Approximate values: calculated results with some random noise added.

For the segregation energy from bulk Si for substitutional B on Ge or Si sites at the Ge/Si(001) interface (1.69·10¹⁴ at./cm²), the approximate r2SCAN value is -0.4 eV.
Using approximate HSE06, we find that the segregation energy from bulk Si for substitutional N on Ge or Si sites at the Ge/Si(110) interface (1.59·10¹⁴ at./cm²) (remark: another sort of site lies lower) is about -0.18 eV.
The entry for Li as an interstitial at the interface of Si0.75Ge0.25 on Si(110) (1.19×10¹⁴ per cm²) (remark: the alloy is an ordered stand-in) records the approximate HSE06 segregation energy from bulk Si as 0.0 eV.
What does approximate r2SCAN give for the segregation energy from bulk Si of Sn_Ge or Sn_Si at the interface between Si and the Si0.75Ge0.25(001) substrate (1.66·10¹⁴ at./cm²) (remark: the alloy is an ordered stand-in)? 0.00 eV.
When the Si0.5Ge0.5/Si(001) heterojunction with Sb on an interfacial Ge or Si site (1.69·10¹⁴ at./cm²) (remark: the alloy is an ordered stand-in) is treated with approximate HSE06, the dopant energy at the interface relative to that in bulk Si0.5Ge0.5 is 0.0 eV.
